Estimated by a model fitted to DFT

## MnIr (112) (P4/mmm)/TiGa3 (112) (I4/mmm) junction
ML-r2SCAN+rVV10 results
work of separation per unit area: 3.64 J m-2

## Cu (100) (Fm-3m)/ScNi2 (100) (Fd-3m) junction
ML-r2SCAN+rVV10 results
work of separation per unit area: 3.81 J m-2